A fitted model's guesses for known or invented materials (not simulated directly).

crystal, symmetry, method, birefringence at 589 nm
C11H20N2O, P21, ML-r2SCAN+rVV10 shifted to the HSE06 gap, 0.071